Estimates, from a fitted model

For each compound: ML-estimated electronic dielectric constant; ML-estimated formation energy [eV/atom]; ML-estimated highest phonon frequency [cm⁻¹]; ML-estimated shear modulus [gigapascals]; ML-estimated volume modulus [GPa]
Sc₄GaAgS₈: 6.4 -1.71 410 30.2 83
AlB₂N₃: 4.31 -1.34 1100 199 266
Sr₂Cu₂Pd₃O₁₀: 7.2 -1.27 640 51 134
Na₂GeAs₂: 7.7 -0.38 290 13.0 27.3
CsRbLu₃F₁₁: 2.11 -4.04 500 27.6 55
Al₀.₄In₀.₆N: 5.3 -0.68 740 81 159
Ba3SrGa2Se4S3: 5.4 -1.84 370 22.5 40.5
Ba₆Zn₃CdSnO₁₂: 3.92 -2.43 630 40.0 95
BiSbSSe₂: 18.0 -0.29 250 19.1 39.8
ZrTl2Si3O9: 3.29 -2.79 1100 41.4 76
Tl₆V₄GeSe₁₁: 9.9 -0.61 320 14.4 33.9
CaW₂O₇: 3.55 -2.48 1000 27.9 46.9
In3P7Al4: 8.1 -0.56 440 40.9 79
NdAlS₃: 7.0 -1.88 450 41.0 86
Sr₂PrF₇: 2.28 -4.28 440 36.6 76
Sm₁.₉₅Nd₀.₀₅TiSiO₇: 4.11 -3.57 950 77 152
YMgO₃: 3.61 -3.32 650 83 151
P₃Se₄: 7.0 -0.14 460 10.6 15.5
Ba₀.₆Pb₀.₄FeF₄: 2.48 -2.97 490 25.2 55
CsS₀.₀₂O₁.₉₈: 2.57 -1.03 1200 5.9 18.1
Cs₂TiSn₃As₂S₁₃: 5.8 -0.74 460 13.7 21.8
Rb₁.₅₇Na₀.₄₃NiO₂: 2.95 -1.38 670 13.0 31.8
CaBe2Sb2: 10.8 -0.43 450 32.1 57
Cu₃CaSi₄O₁₂: 3.33 -2.51 1000 73 146
Ge₃Sb₄Te₉: 45.3 -0.16 180 18.6 37.5
YCd3As3: 13.2 -0.58 210 30.2 58
Cs₂CoPbF₆: 2.53 -2.63 430 20.0 40.6
Si(Rh₃O₅)₄: 9.8 -1.10 770 82 238
LaFeSbO: 12.7 -1.83 420 39.0 75
CeMgSiO₅: 3.48 -3.37 960 64 125
K₆Tb₂Ta₂FeBr₂₄: 3.39 -1.62 240 6.6 14.1
ZnMnP₂O₇: 2.86 -2.42 1200 47.7 87